Machine-learning estimates, not calculations

Hf0.5Zr0.5O2 in hafnia's polar orthorhombic form, with Hf and Zr in alternate (001) planes, nearest-neighbour configuration of one Ge atom in place of a host Zr atom and one Ga atom in place of a host Hf atom / ML-predicted HSE06 (remark: shallow levels aren't counted) / 0/-1 level below the conduction band minimum: 4.64 eV
polar orthorhombic HfO2, single Br atom replacing O and the Co_i defect side by side / estimated HSE06 / binding energy (positive if they attract) (Fermi level at the host's own trapped hole's level): -1.12 eV
sapphire (Al2O3), complex of I in place of one O atom and Sn on the Al site / surrogate HSE06 / charge-conserving binding energy for I_O(+3) + Sn_Al(+1) → I_O–Sn_Al(+4): -1.1 eV
4H-SiC (space group P63mc), Ni_C-Si_C complex / estimated HSE06 (remark: shallow levels aren't counted) / E_C − ε(0/-1): 1.01 eV
monoclinic ZrO2 (space group P21/c), Ti at a site normally held by Zr with Zn on the Zr sublattice as its nearest neighbour / ML-predicted HSE06 / neutral binding energy: 0.35 eV
wurtzite AlN, Ni_i interstitial beside an extra, interstitial hydrogen atom / ML-predicted HSE06 / binding energy of the pair in charge state -1: 0.39 eV
α-quartz SiO2, Sr replacing a Si atom next to a F atom at an interstitial site / ML-estimated HSE06 (remark: shallow levels aren't counted) / location of ε(+2/+1) above the valence band edge: 0.28 eV
h-BN, nearest-neighbor pair of a Si_B substitution and a P_B substitution / ML-HSE06 / equilibrium binding energy at the valence band's top: -1.83 eV
wurtzite gallium(III) nitride (space group P6_3mc, #186), vanadium at an interstitial site next to F at an interstitial site / surrogate HSE06 (remark: shallow levels aren't counted) / transition level above valence band (+2/+1): 1.69 eV
CdTe (space group F-43m), W migration by the interstitial mechanism, zinc-blende, charge 0 / surrogate r2SCAN / diffusion barrier: 0.94 eV
rhombohedral LaAlO3, Ge interstitial, q = 0 / ML-predicted r2SCAN / migration energy: 1.12 eV
zinc-blende GaSb (space group F-43m), Al-on-Ga substitution and substitutional Sr on the Ga site on neighbouring sites / estimated HSE06 (remark: shallow levels aren't counted) / transition level above valence band (0/-1): 0.02 eV
wurtzite ZnO, C at an O site next to Ga on the Zn site / ML-HSE06 (remark: shallow levels aren't counted) / thermodynamic +3/+1 level above the valence band: 0.22 eV
bulk 2H-WSe2, nearest-neighbour configuration of substitutional Zn on the W site and the Ta_W substitutional defect / ML-predicted HSE06 / complex binding energy for total charge -2: -0.25 eV
rutile TiO2 (space group P42/mnm), B on Ti's site next to In on Ti's site / ML-predicted HSE06 (remark: shallow levels aren't counted) / ε(+1/0) referenced to the valence band edge: 0.42 eV
wurtzite BeO (space group P63mc), complex of the Sb_Be substitutional defect and F substituting for O at nearest-neighbour separation / ML-HSE06 (remark: shallow levels aren't counted) / transition level above valence band (+2/0): 5.28 eV